formula  functional  remark  work of separation [J/m2]
P-6m2 WC (10-10)/Pm-3m ZrRh3 (111) interface  ML-r2SCAN+rVV10  this method failed a lab check  5.26
P-6m2 NbN (10-11)/I4/mmm Ba2SnO4 (001) interface, lattice match 2  ML-r2SCAN+rVV10  this method failed a lab check  1.59
P-3m1 La2O3(01-11) on Fm-3m MgO(100), fit 2  ML-r2SCAN+rVV10  this method failed a lab check  0.73
P-3m1 CaI2 (0001)/Ia-3 In2O3 (110) interface  ML-r2SCAN+rVV10  this method failed a lab check  0.33
P63/m Ba4Ta2O9 (0001)/P3221 SiO2 (10-10) interface, lattice match 2  ML-r2SCAN+rVV10  this method failed a lab check  1.56
I4/mmm Sr3Ti2O7(001) on Pm-3n Nb3Pt(100)  ML-r2SCAN+rVV10  this method failed a lab check  2.03
Fm-3m Pd (100)/Fd-3m Si (111) interface  ML-r2SCAN+rVV10  this method failed a lab check  4.38
I4/mmm WSi2 (001)/Pm-3m LuMg (100) interface  ML-r2SCAN+rVV10  this method failed a lab check  3.93
F-43m AlP (110)/I-42d AgGaTe2 (101) interface  ML-r2SCAN+rVV10  this method failed a lab check  0.58
I4/mmm SrGa4(101) on F-43m CdSe(110), fit 3  ML-r2SCAN+rVV10  this method failed a lab check  1.13
Pm-3n W (111)/Fm-3m Li2Te (111) interface  ML-r2SCAN+rVV10  this method failed a lab check  1.55
P6422 TaSi2 (0001)/I-42d CuInSe2 (110) interface  ML-r2SCAN+rVV10  this method failed a lab check  1.46
P-6m2 TaN (10-10)/P41212 MgAs4 (101) interface  ML-r2SCAN+rVV10  this method failed a lab check  0.83
P-3m1 PtTe2(0001) on P63/mcm Hf5Ge3(10-10)  ML-r2SCAN+rVV10  this method failed a lab check  2.19
Ccce AuSn4 (010)/P-6m2 LiPd (0001) interface  ML-r2SCAN+rVV10  this method failed a lab check  2.11
Pm-3m Ti3InN (111)/Fm-3m PbSe (100) interface  ML-r2SCAN+rVV10  this method failed a lab check  2.18